CaInMoF₆ [P3̄1c] | ML-r2SCAN+U and HSE06 | ε$_{s}$ 11.3
BaGa2GeS6 [P3] | ML-r2SCAN and r2SCAN+rVV10 | ε$_{s}$ 11.7
K$_{2}$SnP$_{2}$S$_{6}$ [P$\bar{3}$] | ML-r2SCAN | ε$_{s}$ 10.8
CaZrTa2O8 [C2/c] | ML-HSE06 | ε$_{s}$ 18.4
K$_{2}$PbTe$_{3}$O$_{12}$ [R$\bar{3}$m] | ML-r2SCAN | ε$_{s}$ 13.3
MnFe3Mo8O24 [Pna21] | ML-r2SCAN+U, with HSE06's ε∞ | ε$_{s}$ 18.4
LiNb$_{3}$O$_{8}$ [Cm] | ML-r2SCAN | ε$_{s}$ 25.5
SrMnGeO$_{5}$ [P6$_{3}$/mmc] | ML-r2SCAN+U and HSE06 | ε$_{s}$ 13.4
GaCr$_{3}$TiSe$_{8}$ [R3m] | ML-r2SCAN and PBEsol+U | ε$_{s}$ 17.1
Ni$_{2}$Sn$_{3}$O$_{8}$ [P6$_{3}$mc] | ML-r2SCAN | ε$_{s}$ 10.0
Bi$_{2}$Te$_{3}$O$_{12}$ [P$\bar{4}$2$_{1}$m] | ML-r2SCAN0 | ε$_{s}$ 17.6
Fr$_{9}$Cs$_{3}$C$_{8}$Br$_{4}$ [P1] | ML-HSEsol | ε$_{s}$ 8.2
NiScO$_{3}$ [P4$_{1}$22] | ML-r2SCAN+U and HSE06 | ε$_{s}$ 15.4
SrAcScZrO6 [C2/m] | ML-LDA | ε$_{s}$ 35.9
Ba$_{2}$CuWO$_{6}$ [C2] | ML-r2SCAN+U and HSE06 | ε$_{s}$ 22.3
GaTiAsO$_{6}$ [P$\bar{1}$] | ML-r2SCAN | ε$_{s}$ 21.7
NaGaGeAs$_{2}$ [Pc] | ML-r2SCANh | ε$_{s}$ 13.3
FeHfSbO$_{6}$ [P312] | ML-r2SCAN+U and HSE06 | ε$_{s}$ 20.4
Dy3WO6(LaO3) [P63] | ML-r2SCAN | ε$_{s}$ 19.8
CoRuF$_{6}$ [R$\bar{3}$] | ML-r2SCAN+U and HSE06 | ε$_{s}$ 5.45
Na$_{3}$Sr$_{3}$GaP$_{4}$ [P6$_{3}$mc] | ML-r2SCAN | ε$_{s}$ 14.2
La$_{4}$Ga$_{6}$O$_{15}$ [Ima2] | ML-r2SCAN | ε$_{s}$ 20.7
Cs$_{2}$Li$_{4}$Ta$_{2}$Te$_{2}$O$_{15}$ [P2$_{1}$/c] | ML-r2SCAN | ε$_{s}$ 12.3
SbO$_{2}$F [Pnma] | ML-r2SCAN and r2SCAN+rVV10 | ε$_{s}$ 9.1
CaAlSbTe [R3m] | ML-r2SCAN and r2SCAN+rVV10 | ε$_{s}$ 12.0
inverse spinel NiCo$_{2}$O$_{4}$ [Imma] | ML-r2SCAN+U and HSE06 | ε$_{s}$ 9.5
Na$_{2}$Cr$_{4}$Cu$_{3}$O$_{16}$ [Cmcm] | ML-r2SCAN+U and HSE06 | ε$_{s}$ 8.1
Cu3Fe4Nb6O24 [P1] | ML-r2SCAN+U and HSE06 | ε$_{s}$ 27.0
Cd6GeSb4Te5S8 [Pm] | ML-r2SCAN and r2SCAN+rVV10 | ε$_{s}$ 29.0
TlSn2Br5 [I4/mcm] | ML-r2SCAN and r2SCAN+rVV10 | ε$_{s}$ 44.6
CaTi(ScO3)2 [R-3] | ML-r2SCAN | ε$_{s}$ 21.1
Cs$_{3}$K$_{3}$RbYS$_{5}$ [P2$_{1}$] | ML-r2SCAN | ε$_{s}$ 8.0